Machine-learning estimates, not calculations

Formula; Space group; System; Method; Remark; Result
bixbyite In2O3; Ia-3; O on In's site next to Sb on In's site; estimated hybrid DFT (HSE06); shallow levels aren't counted; ε(+2/+3) − Ev 1.52 eV
HfO₂; #29; carbon–arsenic complex (Cᵢ–As_Hf); estimated hybrid DFT (HSE06); shallow levels aren't counted; ε(−3/−1) − Ev 4.15 eV
baddeleyite (ZrO₂); -; nickel–zinc complex (Niᵢ–Zn_Zr); ML-estimated hybrid DFT (HSE06); shallow levels aren't counted; ε(−1/0) − Ev 2.66 eV
ordered Hf₀.₅Zr₀.₅O₂; #7; tantalum–aluminum complex (Ta_Zr–Al_Hf), chemically ordered alloy; surrogate hybrid DFT (HSE06); shallow levels aren't counted; ε(0/+1) − Ev 0.86 eV